# Values estimated by a neural network for real and hypothetical materials (not calculations)

formula  functional  W<sub>ad</sub> (unrelaxed) [J/m2]
Ga (010)–1L HfSe<sub>2</sub> interface  ML-r2SCAN+rVV10  0.6
Zn (10-10)–1L TiS<sub>3</sub> interface  ML-r2SCAN+rVV10  0.5
Co (0001)–1L WSSe (Se side down) interface  ML-r2SCAN+rVV10  0.9
monolayer MoSSe (S side down) on Ti2CCl2  ML-r2SCAN+rVV10  0.3